Values estimated by a neural network for known or invented materials (not first-principles results).

We ran ML-r2SCAN with HSE06 band edges on interstitial In in Ge (Fd-3m) (in the growth that favours it most) (remark: further charges may be stable) and found that its E_form (E_F at midgap) is 3.43 eV.